Q: What does ML-r2SCAN give for Cs₃RbCd₂F₉ in P3̄m1, #164?
A: The resistivity–mean free path product (ρλ) is 149 ×10⁻¹⁶ Ω m².

Task: estimate the ML-r²SCAN+rVV10 result for a film of cubic RbCl(110) on cubic LaAlO₃(110).
Answer: interface dipole Δ -1.6 eV

Task: estimate the ML-r2SCAN result for Mn₂Co₁₂P₇ in P6̄, #174.
Answer: elastic stiffness C12 150 GPa

Q: What does ML-r²SCAN+rVV10 with HSE06 band edges give for Pm-3m MgAu(100) on P63/mmc BN(0001) (remark: this method failed a lab check)?
A: The p-type Schottky barrier height is 3.3 eV.

Task: estimate the ML-r2SCAN result for LiMgZr in P4/nmm, #129.
Answer: imaginary part of the interband dielectric function at 2 eV 21

Q: What does ML-HSE06 give for Zn₄Mn₃RuAs₁₆O₄₈ in P1, #1?
A: The estimated smallest valence-to-conduction band separation at the same k-point is 2.3 eV.

Q: What does ML-r²SCAN+rVV10 give for ZnInBi2 in P4/mmm?
A: The energy of formation including the spin-orbit interaction is 0.2 eV/atom.

Task: estimate the ML-r2SCAN result for La₉Mn₃Ni₉AgPt in Fmmm, #69.
Answer: minimum principal-axis bare plasma energy ħω_p,min 1.7 eV

Task: estimate the ML-r²SCAN+rVV10 result for CsPbBrCl₂ in P4/mbm, #127.
Answer: mdh* 0.26 m_0

Q: What does ML-r2SCAN give for Sc3Fe2Ga3O12 in Ia-3d?
A: The mean atomic volume is 11 Å³/atom.

Task: estimate the ML-r2SCAN result for MgWF₆ in C222₁, #20 (absolute temperature 300 K).
Answer: percent of heat-carrying phonon scattering due to four-phonon processes 13

Task: estimate the ML-r2SCAN result for Ta₂NbB₆ in P6/mmm, #191.
Answer: smallest principal plasma frequency 7.8 eV